A fitted model's guesses for real and hypothetical materials:

We ran ML-r2SCAN+U and HSE06 on orthorhombic AlMnO5Si (space group Pnnm) and found that its electronic part of the relative permittivity (εel) is 3.1.

When a-P-S-Si (45 at.% S and 5 at.% Si, balance P) is calculated with ML-r2SCAN+D3 (remark: a learned potential made the glass), the formation energy E_f is -0.2 eV atom⁻¹.

When monoclinic Ge3Hg2O8Sr (space group P21/c) is calculated with ML-r²SCAN, the conduction-band effective mass is 0.7 m_e.

We ran ML-r2SCAN+rVV10 on tetragonal BiNS2Th (space group P4/nmm) (temperature: 300) and found that its average LTC at room temperature excluding isotope scattering, from r2SCAN Boltzmann transport calculations is 5 W m⁻¹ K⁻¹.

We ran ML-r2SCAN+rVV10 on monoclinic Br6NaTa (space group Cm) and found that its conduction-band effective mass is 2.3 m_e.

We ran ML-DD-RSH-CAM on Y on Ba's site in BaGa2Ge2O8 (space group P21/c) (remark: further charges may be stable) and found that its charge-state transition level (−1/0) referenced to the VBM is 6.7 eV.

We ran ML-r²SCAN on the Tc3Y/a-SiO2 interface (remark: a learned potential made the glass; this method failed a lab check) and found that its effective work function (EWF) is 3.4 eV.

We ran ML-r2SCAN+rVV10 with HSE06 band edges on KZnF3 (110) (Pm-3m) on CoAl2O4 (110) (Fd-3m), fit 2 and found that its barrier height for holes going from KZnF3 to CoAl2O4 is -2.9 eV.

We ran ML-r2SCAN+rVV10 on trigonal AtBiTe (space group P3m1) and found that its conduction-band effective mass is 0.21 m_e.

When the (10-1) face of monoclinic Al2O11Rb2Ti2Y2 (space group P21/c) is calculated with ML-r2SCAN+rVV10, the VBM depth below vacuum is 4.9 eV.

When orthorhombic Ga5Hg4KSe12 (space group Pna21) is calculated with ML-HSE06, the estimated electronic band gap is 1.7 eV.

When a-PNbCaON (18.1 at.% P, 13.8 at.% Nb, 3.5 at.% Ca, 27.1 at.% O and 37.4 at.% N) is calculated with ML-r²SCAN (remark: a learned potential made the glass), the static relative permittivity εr is 16.

We ran ML-r²SCAN on the (01-18) face of rhombohedral C4Th3Zr (space group R-3m) and found that its E_ads(Cl) from r2SCAN is -2.2 eV.

We ran ML-r2SCAN+rVV10 on bilayer BiS2 (remark: this method failed a lab check) and found that its work of separation is 0.37 J/m².

We ran ML-r2SCAN with HSE06's shift on amorphous In22As6Se54Te18 (remark: a learned potential made the glass; this method failed a lab check) and found that its estimated E_Tauc is 1.1 eV.

We ran ML-r²SCAN on orthorhombic AsGe2Pd5 (space group Pbam) and found that its E_form is -0.4 eV atom⁻¹.

We ran ML-r²SCAN on the (211) face of cubic PbTi6Y12 (space group Im-3) and found that its vacuum work function is 3.2 eV.

When the MgZn/a-ZrO2 interface, interfacial oxygen 4.5 nm⁻² is calculated with ML-r²SCAN (remark: a learned potential made the glass), the unrelaxed W_sep is 3.6 J/m².

When HfNi2Ir (space group P4/mmm) is calculated with ML-r²SCAN, the estimated electronic band gap is 0.0 eV.

When triclinic Cs5KO7Ti2 (space group P-1) is calculated with ML-r²SCAN, the effective hole mass is 15 m_e.

When triclinic AuHfInO5 (space group P1) is calculated with ML-HSE06, the estimated electronic band gap is 3.1 eV.

We ran ML-HSE06 on a-LaSiON (34.2 at.% La, 5.6 at.% Si, 56 at.% O and 4.2 at.% N) (remark: a learned potential made the glass) and found that its estimated energy gap including band tails is 4.1 eV.

We ran ML-r2SCAN+U on MnTiPbO6 (space group P42nm) and found that its shear modulus is 93 GPa.

We ran ML-r2SCAN+U on the (10-11) face of hexagonal Be3Ca2O8 (space group P63mc) (from the bulk band edges) and found that its VBM depth below vacuum is 5.3 eV.

We ran ML-r²SCAN on an isolated Cu solute atom in hexagonal Be (space group P63/mmc) and found that its solution energy relative to the elemental solute is 0.6 eV.

We ran ML-r²SCAN on tetragonal KLiO3Pb (space group I-4) (temperature: 300) and found that its average LTC at room temperature excluding isotope scattering, from r2SCAN Boltzmann transport calculations is 2.0 W m⁻¹ K⁻¹.

We ran ML-r2SCAN with HSE06's shift on a-Te-Si-Ge (17 at.% Si and 15 at.% Ge, balance Te) (remark: a learned potential made the glass; this method failed a lab check) and found that its estimated E_Tauc is 0.8 eV.

When amorphous tin silicon zinc oxide (Si/(Sn+Si+Zn) = 0.35, Zn/(Sn+Si+Zn) = 0.28) is calculated with ML-r2SCAN+rVV10 (remark: a learned potential made the glass), the elastic modulus (E) is 92 GPa.

We ran ML-r²SCAN on the (10-12) face of hexagonal B2Ru3Sm (space group P6/mmm) and found that its surface formation energy is 2.2 J/m².

When tetragonal CrGe2O8Pa (space group I-4m2) is calculated with ML-HSE06, the estimated electronic band gap is 3.5 eV.

We ran ML-r²SCAN on VAl28 (space group I-43m) and found that its plasma energy is 4.3 eV.

When the (11-1) face of monoclinic AlAsBe2Cd2Se7 (space group Cm) is calculated with ML-r²SCAN, the VBM depth below vacuum is 5.8 eV.